Learned estimates of DFT results for known or invented materials (not first-principles results)

ML-HSE06 on a learned potential's paths run on TmLaTe3 [Pnma], migration of the La vacancy, ion charge: 3, path: the easiest finished: activation energy for migration = 1.7 eV
ML-r2SCAN+rVV10 run on film of Co(0001) on Ta2Si(112) (remark: this method failed a lab check) finished: ideal work of separation = 4.3 J m-2
ML-DFT-r2SCAN run on Ga2CdSrBaSe7 [P-1] finished: estimated bandgap energy = 1.6 eV
an ML model of a dielectric-dependent hybrid with spin–orbit coupling run on SrHfO3/BaxPb1−xTiO3 (x = 0.5) heterostructure, (001) orientation, at the in-plane lattice constant of PbZrO3 (remark: this method failed a lab check) finished: VBO (SrHfO3 − Ba0.5Pb0.5TiO3) = -1.2 eV
ML-DFT-HSE06 run on MgCa2S3 [Pnma] finished: electronic contribution to the dielectric constant = 4.5
ML-DFT-r2SCAN run on cubic VBaO3, (310) facet finished: E_vac − EF = 3.2 eV
ML-DFT-r2SCAN run on crystalline Pd3Zr electrode on amorphous ZrO2 (remark: a learned potential made the glass) finished: ideal work of separation with unrelaxed surfaces = 3.1 J m-2
ML-DFT-HSE06 run on Al3BiO6 [C2] finished: electronic contribution to the dielectric constant = 3.6